Machine-learning estimates, not calculations

ML-estimated r²SCAN gives P migration by the vacancy mechanism in Ge in Fd-3m (diamond-cubic, on Ge's site, paired with a vacancy of Ge, charge -2) a migration barrier of 1.22 eV.
ML-predicted HSE predicts that C on W's site next to Mg on W's site in 2H-WS2 in P63/mmc has a binding energy (positive if they attract) (C_W(0) + Mg_W(0) → C_W–Mg_W(0)) of 1.26 eV.
ML-HSE predicts that a Mg–Li defect pair (Mg_C–Li_i) in cubic diamond (carbon) has a binding energy (positive if they attract) (Mg_C(-1) + Li_i(+1) → Mg_C–Li_i(0)) of 3.44 eV.
ML-predicted HSE gives an Al–W defect pair (Al_Zr–W_Zr) in baddeleyite (zirconium oxide) (remark: shallow levels aren't counted) a transition level above valence band (-1/-2) of 4.97 eV.
surrogate HSE gives a Se–Si defect pair (Se_P–Si_Ga) in zinc-blende gallium(III) phosphide in F-43m a binding energy (positive if they attract) (between neutral defects) of -0.17 eV.
ML-HSE predicts that Ga on C's site next to a vacancy of C in 3C-SiC in F-43m (remark: shallow levels aren't counted) has a transition level above valence band (0/-1) of 2.1 eV.
estimated r²SCAN predicts that Zr migration by the vacancy mechanism in ZnS in F-43m (zinc-blende, on Zn's site, paired with a vacancy of Zn, charge 0) has a migration barrier of 1.6 eV.
surrogate HSE predicts that a Hf–Li defect pair (Hf_In–Li_i) in bixbyite indium sesquioxide in Ia-3 has a binding energy (positive if they attract) (Fermi level at the conduction band's bottom) of -0.34 eV.
ML-estimated HSE gives a Mg–Mn defect pair (Mg_Ga–Mn_Ga) in ZB gallium(III) arsenide (remark: shallow levels aren't counted) a transition level above valence band (-1/-2) of 0.67 eV.
estimated HSE predicts that a W–Be defect pair (W_Ga–Be_i) in wurtzite gallium(III) nitride (remark: shallow levels aren't counted) has a transition level above valence band (+5/+4) of 0.47 eV.
estimated HSE predicts that a Sn–Mn defect pair (Sn_Ga–Mn_i) in β-gallia in C2/m (remark: shallow levels aren't counted) has a transition level above valence band (+2/+1) of 3.15 eV.
ML-r²SCAN predicts that Ru_i migration in polar orthorhombic hafnium dioxide (neutral charge state) has a migration barrier of 1.86 eV.
ML-predicted r²SCAN predicts that diffusion of O-site S via O vacancies in rutile stannic oxide (neutral charge state) has a migration barrier of 2.91 eV.
ML-estimated HSE predicts that a La–H defect pair (La_Si–H_i) in beta-silicon nitride has a binding energy (positive if they attract) (between neutral defects) of 4.37 eV.
ML-predicted HSE predicts that Lu on Si's site next to interstitial H in α-quartz SiO2 in P3221 has a binding energy (positive if they attract) (Lu_Si(-1) + H_i(+1) → Lu_Si–H_i(0)) of 2.16 eV.
estimated HSE gives a P–Cr defect pair (P_La–Cr_i) in hexagonal lanthanum(III) oxide (remark: shallow levels aren't counted) a transition level above valence band (0/-2) of 4.17 eV.
surrogate HSE predicts that a vacancy–Ni defect pair (Vac_Si–Ni_i) in diamond cubic silicon in Fd-3m has a binding energy (positive if they attract) (between neutral defects) of 1.33 eV.
estimated HSE predicts that a Si–Cl defect pair (Si_Al–Cl_i) in theta-aluminium oxide in C2/m (remark: shallow levels aren't counted) has a transition level above valence band (+1/0) of 3.29 eV.
ML-predicted HSE predicts that an O–Zr defect pair (O_N–Zr_Al) in wurtzite aluminum nitride in P63mc (remark: shallow levels aren't counted) has a transition level above valence band (-1/-2) of 5.32 eV.
surrogate HSE predicts that Ti on Zn's site next to W on In's site in InGaZnO4 in P2/m (an ordered alloy) has a binding energy (positive if they attract) (Ti_Zn(+2) + W_In(+3) → Ti_Zn–W_In(+5)) of -1.44 eV.
ML-estimated HSE gives an In–Ta defect pair (In_W–Ta_W) in 2H-tungsten diselenide a binding energy (positive if they attract) (Fermi level at the valence band's top) of 0.26 eV.
ML-r²SCAN gives Ni_i migration in zinc-blende ZnSe (2+ charge state) a migration barrier of 0.55 eV.
ML-HSE predicts that a Na–H defect pair (Na_B–H_i) in zinc-blende boron nitride has a binding energy (positive if they attract) (Na_B(-1) + H_i(+1) → Na_B–H_i(0)) of 3.11 eV.
estimated HSE predicts that a Zr–Ni defect pair (Zr_In–Ni_i) in zinc-blende indium(III) phosphide (remark: shallow levels aren't counted) has a transition level above valence band (+2/+1) of 0.05 eV.